Values estimated by a neural network for materials that may not exist (not calculations).

Task: estimate the ML-r2SCAN+rVV10 result for the interface between Co(0001) and LaOBr(001) (remark: this method failed a lab check).
Answer: work of adhesion (at most twice the metal's surface energy) 0.497 J/m²

Task: estimate the ML-r2SCAN + SOC result for monoclinic K2SiS4 (C2/m, No. 12).
Answer: valence spin splitting coefficient α 0.0000 eV Å

Q: What does ML-r2SCAN meta-GGA give for NaLi3TbEr3O8 (C2/m)?
A: The Debye temperature is 438 K.

Task: estimate the ML-r2SCAN shifted to the HSE06 gap + SOC result for triclinic Rb3CuO3 (P-1, No. 2).
Answer: onset of direct absorption at 1 per μm 2.56 eV

Q: What does ML-r2SCAN meta-GGA give for trigonal Hf2Al4La3N3 (P-3m1, No. 164)?
A: The cohesive energy is 5.47 eV/atom.

Q: What does ML-r2SCAN meta-GGA give for orthorhombic AgNiCoO4 (Pnma, No. 62) (at 300 K)?
A: The lattice thermal diffusivity is 3.31 mm²/s.

Q: What does ML-r2SCAN+rVV10 shifted to the HSE06 gap give for YScBrCl2 (C2/m)?
A: The efficiency of an ideal solar cell 0.5 μm thick by direct absorption is 26.8 %.

Q: What does ML-r2SCAN shifted to the HSE06 gap give for BaPuTiO6 (P-31c)?
A: The refractive index at long wavelengths is 2.08.